Estimated by a model fitted to DFT

Crystal	Space group	System	Functional	Remark	Result
4H-SiC	-	Ti_C-H_i complex	ML-HSE06	shallow levels aren't counted	position of the +1/-1 level above the VBM 2 eV
HfO2	Pca21	interstitial O atom next to interstitial Li	estimated HSE06	-	fixed-charge binding energy for Li_i(+1) + O_i(+1) → Li_i–O_i(+2) -0.02 eV